Estimates for ideal, clean interfaces

ML-r2SCAN+rVV10 predicts that Fm-3m Co2MnAl(100) on Pnma YCuS2(100) (remark: this method failed a lab check: work of separation) has an interfacial work of separation of 1.63 J m-2.

ML-r2SCAN+rVV10 gives a RbBr(100)/BiOCl(001) junction an interfacial work of separation of 0.17 J m-2.

ML-r2SCAN+rVV10 gives a Rb2TeCl6(111)/La2O2Se(0001) junction an interfacial work of separation of 0.49 J m-2.

ML-r2SCAN+rVV10 gives a Pb(100)/Mg(10-11) junction an interfacial work of separation of 1.11 J m-2.

ML-r2SCAN+rVV10 predicts that a CoSn(0001)/SnTe(111) junction (remark: this method failed a lab check: work of separation) has an interfacial work of separation of 1.3 J m-2.

ML-r2SCAN+rVV10 predicts that a CsICl2(01-12)/Li2PdO2(001) junction has an interfacial work of separation of 0.27 J m-2.

ML-r2SCAN+rVV10 predicts that Im-3m V(100) on Ibam SiSe2(010) (remark: this method failed a lab check: work of separation) has an interfacial work of separation of 2.71 J m-2.

ML-r2SCAN+rVV10 predicts that a NdMg2(110)/Na(110) junction has an interfacial work of separation of 0.91 J m-2.

ML-r2SCAN+rVV10 predicts that a Hf2Te(100)/AlN(11-20) junction (remark: this method failed a lab check: work of separation) has an interfacial work of separation of 1.35 J m-2.

ML-r2SCAN+rVV10 predicts that a Nb(110)/ZnGa2O4(100) junction (remark: this method failed a lab check: work of separation) has an interfacial work of separation of 3.52 J m-2.

ML-r2SCAN+rVV10 gives a LaCd(100)/Cr5B3(101) junction an interfacial work of separation of 3.42 J m-2.

ML-r2SCAN+rVV10 predicts that Pm-3m YPt3(111) on P63/mmc Mg(0001) has an interfacial work of separation of 2.62 J m-2.

ML-r2SCAN+rVV10 predicts that P4/mbm Hf3Si2(100) on Cmcm BaPd(010) has an interfacial work of separation of 1.67 J m-2.

ML-r2SCAN+rVV10 gives a hexagonal La(0001)/TiAl3(001) junction an interfacial work of separation of 2.49 J m-2.

ML-r2SCAN+rVV10 gives an YbIn(110)/Ti5Si3(10-11) junction an interfacial work of separation of 2.36 J m-2.

ML-r2SCAN+rVV10 predicts that Ru(0001) on LiTaO3(11−20) (lithium niobate structure) (remark: this method failed a lab check: a work of adhesion's change between two substrates) has an interfacial work of separation of 1.6 J m-2.

ML-r2SCAN+rVV10 gives CuPd(110) on RuO2(101) (rutile structure) (remark: this method has passed no lab check, and failed one on pairs that react) an interfacial work of separation of 1.9 J m-2.

ML-r2SCAN+rVV10 predicts that a Rh(111)/cubic ZnS(110) junction (remark: this method failed a lab check: work of separation) has an interfacial work of separation of 1.8 J m-2.

ML-r2SCAN+rVV10 gives a Pt3Ge(211)/SrMg2Bi2(0001) junction (remark: this method failed a lab check: work of separation) an interfacial work of separation of 1.95 J m-2.

ML-r2SCAN+rVV10 gives P6/mmm YCu5(10-10) on Im-3m Mo(110) an interfacial work of separation of 3.39 J m-2.

ML-r2SCAN+rVV10 predicts that a V2AlC(0001)/PdGa(100) junction has an interfacial work of separation of 3.8 J m-2.

ML-r2SCAN+rVV10 predicts that a NiSi(011)/LaNbO4(110) junction (remark: this method failed a lab check: work of separation) has an interfacial work of separation of 1.15 J m-2.

ML-r2SCAN+rVV10 predicts that a Pd2Si(0001)/Ta4AlC3(0001) junction has an interfacial work of separation of 4.43 J m-2.

ML-r2SCAN+rVV10 gives a HfSiO4(110)/PbCl2(100) junction an interfacial work of separation of 0.59 J m-2.

ML-r2SCAN+rVV10 gives a Ca3WO6(010)/KF(100) junction an interfacial work of separation of 0.58 J m-2.

ML-r2SCAN+rVV10 predicts that a Pd(001) coating on Si2N2O(110) (remark: this method failed its lab check) has an interfacial work of separation of 1.99 J m-2.

ML-r2SCAN+rVV10 predicts that a FeGa3(001)/KF(100) junction has an interfacial work of separation of 0.42 J m-2.

ML-r2SCAN+rVV10 predicts that a Ti4O5(001)/SiC2N4(100) junction (remark: this method failed a lab check: work of separation) has an interfacial work of separation of 1.69 J m-2.

ML-r2SCAN+rVV10 predicts that a CoGe(110)/ZrSi2(021) junction has an interfacial work of separation of 3.64 J m-2.

ML-r2SCAN+rVV10 gives a Co2FeAl(100)/CaSO4(001) junction (remark: this method failed a lab check: work of separation) an interfacial work of separation of 0.6 J m-2.

ML-r2SCAN+rVV10 gives I-4 Cu2ZnSnS4(100) on R-3m CdCN2(01-12) an interfacial work of separation of 0.34 J m-2.

ML-r2SCAN+rVV10 predicts that P63/mmc Nb2GaC(10-10) on Cmcm Nb2B3(010) has an interfacial work of separation of 3.93 J m-2.